{"formula": "CuRe(BO3)2", "sg": "I212121", "xc": "ML-r2SCAN", "predicted smallest direct band-gap energy Eg,dir [eV]": 0.67}
{"formula": "film of Nb2Se3(10-1) [P21/m] on PtS(101) [P42/mmc]", "xc": "ML-r2SCAN+rVV10 with HSE06 band edges", "remark": "this method failed a lab check", "barrier height ΦBp [eV]": 0.73}
{"formula": "Sr2Cu", "sg": "C2/m", "xc": "ML-r2SCAN", "arithmetic mean of the phonon frequencies [cm-1]": 91}
{"formula": "monoclinic Co4O10Ra2Zn", "sg": "P21", "xc": "ML-r2SCAN+U", "electron effective mass along c [m₀]": 11.7}